Estimates for ideal, clean interfaces

Within ML-estimated r2SCAN+rVV10, the PtSb(10-11) [P63/mmc]/LiO(10-10) [P63/mmc] interface (remark: this method failed a lab check: work of separation) is found to have a work per unit area to separate the interface into two free surfaces of 0.63 J m⁻².